ML estimates for real and hypothetical materials (not first-principles results).

crystal & space group & system & method & remark & result \\
\hline
amorphous Si51Ca44Mg5 oxide & - & - & ML-r2SCAN+rVV10 & a learned potential made the glass & elastic modulus 74 GPa \\
Hf2V4Ga3N3 & C2/c & - & ML-DFT-r2SCAN & - & unscreened plasma frequency 1.98 eV \\
Ir(111) deposited on baryte-structured BaSO₄(001) & - & - & ML-r2SCAN+rVV10 with HSE06 band edges & - & E_c − E_F at the interface 4.75 eV \\
BaPb5S6 & C2/m & - & ML-DFT-HSE06 & - & predicted VBM–CBM gap 1.57 eV \\
K(110) deposited on wurtzite-structured BeO(112̄0) & - & - & ML-r2SCAN+rVV10 with HSE06 band edges & - & E_c − E_F at the interface 3.15 eV \\
amorphous Zr38Sr36La26 oxide & - & - & ML-DFT-r2SCAN & a learned potential made the glass & static relative permittivity 19.7 \\
Be₃SiO₄ & C222, No. 21 & (021) slab & an ML model of the study of adsorption in HSE06 (starting from r2SCAN's structures) & - & HSE06 adsorption energy of OH -0.94 eV \\
Cd2SnSe4 & I-42m & - & ML-r2SCAN+rVV10 & - & modulus of elasticity in shear 13.6 GPa \\
junction between Ga₀.₉₃₇₅In₀.₀₆₂₅As and Ga₀.₅In₀.₅As, (110) orientation, at the in-plane lattice constant of Al₀.₂₅Ga₀.₇₅P & - & - & ML-HSE06 with spin–orbit coupling & this method failed a lab check & valence band lineup (In₀.₀₆₂₅Ga₀.₉₃₇₅As measured from In₀.₅Ga₀.₅As) -0.18 eV \\
BiSc₃F₁₂ & P6₃/m, No. 176 & F-site vacancy, in the growth that favours it most & ML-r2SCAN with HSE06 band edges & further charges may be stable & midgap formation energy -0.06 eV \\
Sr₂CoCO₃F₅ & P2₁/c, No. 14 & - & ML-r2SCAN+U & - & electron band mass 38 mₑ \\
Ta3V on amorphous HfSiO4 & - & - & ML-DFT-r2SCAN & a learned potential made the glass & unrelaxed W_sep 2.37 J/m2 \\